Estimated by a model fitted to DFT

Calculations on C-site Nb with an adjacent C vacancy in the -1 charge state in SiC (3C) with ML-estimated HSE06 yield a hopping barrier for long-range diffusion of 5.6 eV.
Calculations on a nearest-neighbor pair of Zr in place of one Al atom and Zn substituting for Al in wurtzite AlN with surrogate HSE06 (remark: shallow levels aren't counted) yield a (0/-1) level measured from the valence band maximum of 5.08 eV.
Calculations on the F_O-Nb_La complex in hexagonal La2O3 in P-3m1 with surrogate HSE06 (remark: shallow levels aren't counted) yield a transition level above valence band (-1/-2) of 4.99 eV.
With ML-estimated HSE06, we obtain for As at a site normally held by C adjacent to Ni at an interstitial site in C in Fd-3m a pair binding energy at total charge -1 of 2.64 eV.
With ML-HSE06, we obtain for I on O moving with a neighbouring V_O, q = +1 in SiO2 (α-quartz) a kinetic barrier to long-range diffusion of 5.03 eV.
Calculations on Zr on Ga's site next to interstitial Mn in wurtzite GaN with ML-HSE06 (remark: shallow levels aren't counted) yield a transition level above valence band (+3/+2) of 1.02 eV.
With estimated HSE06, we obtain for Si on O's site next to interstitial Cr in monoclinic HfO2 in P21/c a pair binding energy at total charge +2 of 1.76 eV.
Calculations on a Mo atom occupying a B site paired with S on the N site in hexagonal BN with ML-estimated HSE06 (remark: shallow levels aren't counted) yield a transition level for +3/+2 relative to the VBM of 0.5 eV.
Calculations on a complex of a Mg_W substitution and oxygen substituting for selenium in bulk 2H-WSe2 with ML-predicted HSE06 yield a binding energy associated with Mg_W(-2) + O_Se(0) → Mg_W–O_Se(-2) of 0.71 eV.
Calculations on the Al_Zr-Sb_Hf complex in HfZrO4 in Pc (an ordered alloy) with ML-predicted HSE06 (remark: shallow levels aren't counted) yield a transition level above valence band (+1/0) of 0.83 eV.
With surrogate HSE06, we obtain for a complex of the Ta-on-Ga substitution and one Mg atom in place of a host In atom at nearest-neighbour separation in CuAu-type InGaAs2 (an ordered alloy) (remark: shallow levels aren't counted) a +1/0 charge-state transition energy above the VBM of 0.61 eV.
Calculations on the +1 state of Mn interstitial in bixbyite Y2O3 with ML-estimated r2SCAN yield a long-range migration barrier of 0.79 eV.
With ML-HSE06, we obtain for the nearest-neighbour pair of the F_O substitutional defect and an interstitial Cl atom in monoclinic Ga2O3 (remark: shallow levels aren't counted) a ε(+1/0) measured down from the conduction band edge of 1.52 eV.
With ML-HSE06, we obtain for Na on Ga's site next to Y on Ga's site in zinc-blende GaAs in F-43m (remark: shallow levels aren't counted) a E(-1/-2) − E_VBM of 0.36 eV.
Calculations on a complex of a missing silicon atom and a chromium atom at an interstitial site in silicon with surrogate HSE06 (remark: shallow levels aren't counted) yield a location of ε(+1/0) above the valence band edge of 0.27 eV.
With ML-estimated HSE06, we obtain for an extra, interstitial Co atom beside substitutional Cl on the O sublattice in sinoite (Si2N2O) a binding energy when E_F lies at the valence band's top of -1.54 eV.
With ML-estimated HSE06, we obtain for a single Re atom replacing Sr immediately neighbouring W occupying one Ti site in tetragonal SrTiO3 a pair binding energy for a Fermi level at the host's own trapped hole's level of -0.18 eV.
With ML-estimated HSE06, we obtain for Fe interstitial [+1] in SnO (tetragonal) a kinetic barrier to long-range diffusion of 0.47 eV.
With ML-HSE06, we obtain for Mg on Ge's site next to interstitial Cr in diamond-cubic Ge in Fd-3m a binding energy (attraction positive) for Mg_Ge(-2) + Cr_i(+1) → Mg_Ge–Cr_i(-1) of 0.93 eV.
Calculations on a complex of Na at an Al site and a F atom at an interstitial site in cubic AlAs with surrogate HSE06 (remark: shallow levels aren't counted) yield a position of the -2/-3 level above the VBM of 1.4 eV.
Calculations on Sr on Al's site next to Ti on Al's site in sapphire (Al2O3) with ML-estimated HSE06 (remark: shallow levels aren't counted) yield a +2/+1 level relative to the VBM of 0.48 eV.
Calculations on a nearest-neighbor pair of tin in place of one aluminum atom and a Na_Al substitution in rhombohedral LaAlO3 with ML-predicted HSE06 yield a binding energy (positive if they attract) (Na_Al(+1) + Sn_Al(+1) → Na_Al–Sn_Al(+2)) of 0.02 eV.
With ML-estimated HSE06, we obtain for a Ge_Ti substitution next to Nb replacing a Ti atom in rutile TiO2 (remark: shallow levels aren't counted) a (+1/0) level measured from the valence band maximum of 3.19 eV.
With surrogate HSE06, we obtain for substitutional C on the Si site adjacent to Cd occupying one Si site in hafnon, HfSiO4 a fixed-charge binding energy for C_Si(+1) + Cd_Si(0) → C_Si–Cd_Si(+1) of 1.05 eV.
With ML-predicted HSE06, we obtain for the 1NN complex of P substituting for Te with the Re-on-Zn substitution in cubic ZnTe an association energy for P_Te(-1) + Re_Zn(+1) → P_Te–Re_Zn(0) of 0.64 eV.
With ML-predicted HSE06, we obtain for diffusing Se interstitials in the 0 charge state in ZrO2 in P21/c (monoclinic) a migration barrier of 1.96 eV.
With ML-predicted HSE06, we obtain for Se on O's site next to interstitial Cr in C-type Sc2O3 a binding energy in the neutral charge state of 0.44 eV.
With surrogate HSE06, we obtain for interstitial Fe next to interstitial Na in 2H-WS2 a binding energy in the neutral charge state of 0.09 eV.
With ML-estimated HSE06, we obtain for Te on O's site next to interstitial K in rutile GeO2 a binding energy for all-neutral constituents of 0.24 eV.
Calculations on S_i carrying total charge +2 in zinc-blende ZnSe with ML-r2SCAN yield a hopping barrier for long-range diffusion of 0.79 eV.
With ML-r2SCAN, we obtain for migration of interstitial platinum in CdTe in F-43m (zinc-blende, charge 0) an activation energy for migration of 0.64 eV.
With surrogate HSE06, we obtain for C interstitial in charge state +2 in zinc-blende GaSb a migration enthalpy of 0.88 eV.